# Output of a DFT surrogate for materials that may not exist (not calculations)

According to ML-DFT-r2SCAN, W₂Rh₃Ir₃ [P6̄m2] has a G of 174 GPa.